Surrogate-model predictions

With ML-r2SCAN+rVV10, we obtain for P-62m TaN(10-11)/P6_3/mcm Nb5N6(10-10) a work of separation of 3.7 J/m². With ML-r2SCAN+rVV10, we obtain for Im-3m Cr(111)/Fm-3m Li2Te(111) (remark: this method failed a lab check: work of separation) a work of separation of 1.3 J/m². Calculations on Pm-3m LaSn3(110)/P2_1/m MoTe2(001) with ML-r2SCAN+rVV10 yield a work of separation of 0.7 J/m². Calculations on C2/m Ta2Te3(20-1)/Fm-3m Ir(111) with ML-r2SCAN+rVV10 yield a work of separation of 1.3 J/m². Calculations on P6_3/mmc Ru(0001)/Fm-3m ThN(111) with ML-r2SCAN+rVV10 yield a work of separation of 4.4 J/m². Calculations on C2/m Ti8Se3(20-1) on F-43m AlAs(110) with ML-r2SCAN+rVV10 (remark: this method failed a lab check: work of separation) yield a work of separation of 2.7 J/m². Calculations on Fm-3m YH2(111)/Pm-3n Nb3Au(111) with ML-r2SCAN+rVV10 yield a work of separation of 2.4 J/m². With ML-r2SCAN+rVV10, we obtain for Fddd TiSi2(001) on P4/mmm NbIr(101) a work of separation of 4.6 J/m². Calculations on Fm-3m Ni(111) on P-3m1 Li2CeP2(0001) with ML-r2SCAN+rVV10 (remark: this method failed a lab check: work of separation) yield a work of separation of 2.1 J/m². Calculations on R-3c Al2O3(11-23)/R-3m KSmS2(10-11) with ML-r2SCAN+rVV10 yield a work of separation of 1.1 J/m². With ML-r2SCAN+rVV10, we obtain for Im-3m Mo(100)/Fm-3m YN(100) (remark: this method failed a lab check: work of separation) a work of separation of 2.3 J/m². Calculations on C2/m NbAs2(001)/R-3c RhF3(01-12) with ML-r2SCAN+rVV10 (remark: this method failed a lab check: work of separation) yield a work of separation of 3 J/m². Calculations on P-3m1 TiSe2(0001) on P63/mmc Ti2AlN(0001) with ML-r2SCAN+rVV10 yield a work of separation of 2.7 J/m². Calculations on P4/nmm CuMnAs(100)/I4_1/amd YVO4(100) with ML-r2SCAN+rVV10 (remark: this method failed a lab check: work of separation) yield a work of separation of 0.9 J/m². Calculations on Fd-3m Si(111)/Pnma SrCO3(100) with ML-r2SCAN+rVV10 yield a work of separation of 1.1 J/m². With ML-r2SCAN+rVV10, we obtain for Fd-3m LuIr2(110)/Im-3 CoSb3(110) (remark: this method failed a lab check: work of separation) a work of separation of 3.1 J/m². With ML-r2SCAN+rVV10, we obtain for a La(001) coating on YVO4(110) (remark: this method failed a lab check: a work of adhesion's change between two substrates) a work of separation of 1.5 J/m². Calculations on a Mo(110) coating on NiSi2(110) with ML-r2SCAN+rVV10 (remark: this method has passed no lab check, and failed one on pairs that react) yield a work of separation of 4.4 J/m². With ML-r2SCAN+rVV10, we obtain for P6_422 TaSi2(0001)/P4/mcc NbTe4(111) a work of separation of 1.7 J/m². With ML-r2SCAN+rVV10, we obtain for P63/mmc TiSe(10-10) on R-3c Ti2O3(11-20) a work of separation of 1 J/m². Calculations on Fd-3m ZnCr2O4(100)/F-43m GaSb(100) with ML-r2SCAN+rVV10 yield a work of separation of 1.6 J/m². With ML-r2SCAN+rVV10, we obtain for P6_3/mmc ZrNi3(0001)/Fd-3m YPt2(111) a work of separation of 4.1 J/m². With ML-r2SCAN+rVV10, we obtain for Pm-3m ScAl3(110)/P6_3/mmc Ru(0001) a work of separation of 3.8 J/m². Calculations on R-3m RbDyO2(0001)/I4_1/a SrMoO4(101) with ML-r2SCAN+rVV10 yield a work of separation of 0.5 J/m². With ML-r2SCAN+rVV10, we obtain for P2_1/c NdSe2(100)/Fm-3m PbS(100) a work of separation of 0.8 J/m². With ML-r2SCAN+rVV10, we obtain for I4/mmm K2MgH4(001)/P4/nmm TmOI(001) a work of separation of 0.2 J/m². With ML-r2SCAN+rVV10, we obtain for P6/mmm TiB2(0001)/R-3m RbDyS2(0001) (remark: this method failed a lab check: work of separation) a work of separation of 0.7 J/m². Calculations on P6_3/mcm Zr5Al3C(10-11)/P6_3/mmc Be(0001) with ML-r2SCAN+rVV10 yield a work of separation of 3.1 J/m². With ML-r2SCAN+rVV10, we obtain for P2_1/c As2S3(010)/I-42m Cu2HgSiTe4(110) a work of separation of 0.4 J/m². Calculations on P2_1/m ZrS3(001)/P4_2/mnm MgTa2O6(101) with ML-r2SCAN+rVV10 yield a work of separation of 0.2 J/m². With ML-r2SCAN+rVV10, we obtain for Pmmn CuTe(001)/P4_2/mnm MgF2(100) (remark: this method failed a lab check: work of separation) a work of separation of 0.2 J/m². With ML-r2SCAN+rVV10, we obtain for R-3m Ba3Nb2O8(01-12)/P-4m2 AlInAs2(100) [zincblende (110)] a work of separation of 1.4 J/m².